Surrogate-model predictions

We ran ML-estimated DFT-HSE06 on Mg on Ti's site next to interstitial K in anatase TiO2 (space group I41/amd) and found that its binding energy (positive if they attract) (between neutral defects) is 2.67 eV.
We ran ML-predicted DFT-HSE06 on a pair made of an As atom occupying a Zr lattice site and a W atom occupying a Zr lattice site in monoclinic O2Zr (space group #14) and found that its binding energy (positive if they attract) (As_Zr(-1) + W_Zr(+2) → As_Zr–W_Zr(+1)) is 0.81 eV.
When a pair made of a Hf atom occupying a Sc lattice site and the Cu interstitial in bixbyite O3Sc2 is calculated with ML-predicted DFT-HSE06 (remark: shallow levels aren't counted), the transition level below conduction band (0/-1) is 0.28 eV.
When a pair made of a N substitutional and a P substitutional in Ge is calculated with ML-estimated DFT-HSE06, the binding energy (positive if they attract) (Fermi level at the valence band's top) is 0.42 eV.
When a pair made of an Al substitutional and the Fe interstitial in cubic diamond (C) is calculated with ML-DFT-HSE06, the binding energy (positive if they attract) (between neutral defects) is 4.58 eV.
We ran estimated DFT-HSE06 on a pair made of a S atom occupying an O lattice site and the K interstitial in baddeleyite-type HfO2 (remark: shallow levels aren't counted) and found that its transition level above valence band (+3/+1) is 1.85 eV.
When interstitial N diffusion in tetragonal O3SrTi (space group #140) (tetragonal, q=-3) is calculated with estimated DFT-r2SCAN, the migration barrier is 1.6 eV.
We ran estimated DFT-r2SCAN on Se migration by the vacancy mechanism in HfSiO4 (space group I41/amd) (zircon-type, on O's site, paired with a vacancy of O, charge -2) and found that its migration barrier is 4.49 eV.
We ran surrogate DFT-HSE06 on a pair made of a Cl atom occupying an O lattice site and a Se atom occupying an O lattice site in sapphire (Al2O3) (remark: shallow levels aren't counted) and found that its transition level above valence band (+1/-1) is 7.6 eV.
We ran estimated DFT-HSE06 on As on In's site next to interstitial N in zinc-blende InP (space group F-43m) and found that its binding energy (positive if they attract) (between neutral defects) is 1.08 eV.
We ran estimated DFT-HSE06 on a pair made of a Se atom occupying an As lattice site and a Ti atom occupying a B lattice site in cubic AsB (remark: shallow levels aren't counted) and found that its transition level above valence band (+2/+1) is 0.28 eV.
We ran ML-predicted DFT-HSE06 on C on Si's site next to interstitial vanadium (V, which isn't a vacancy) in alpha-quartz SiO2 (space group P3221) and found that its binding energy (positive if they attract) (Fermi level at mid-gap) is 1.3 eV.
We ran ML-estimated DFT-HSE06 on a pair made of a Ta atom occupying a Si lattice site and the C interstitial in zinc-blende GeSi (an ordered alloy) and found that its binding energy (positive if they attract) (Fermi level at mid-gap) is 0.83 eV.
When interstitial I diffusion in orthorhombic F3Y (space group #62) (orthorhombic, q=-1) is calculated with ML-DFT-r2SCAN, the migration barrier is 0.89 eV.
We ran surrogate DFT-HSE06 on a pair made of an Ag atom occupying a Si lattice site and a F atom occupying a C lattice site in 4H-CSi (space group #186) (remark: shallow levels aren't counted) and found that its transition level above valence band (+1/0) is 1.11 eV.
When a pair made of an As atom occupying a S lattice site and a C atom occupying a Zn lattice site in cubic SZn is calculated with estimated DFT-HSE06, the binding energy (positive if they attract) (As_S(-1) + C_Zn(+2) → As_S–C_Zn(+1)) is 2.06 eV.